Estimates, from a fitted model

# ML-estimated heat of formation [eV atom⁻¹]; ML-estimated average atomic volume [Å³]
K₄O₅U = -2.53, 18.0
Al2ThNi = -0.63, 19.0
AgU₄ = 0.03, 22
Ba₈Se₁₃Th₂ = -2.17, 32
Er₂Li₁₂O₁₇SeU₃ = -2.86, 11.5
UIn2 (space group Fd-3m) = -0.22, 25
In₃Th₅ = -0.38, 30
Dy₆Li₂O₁₃U = -3.56, 13.4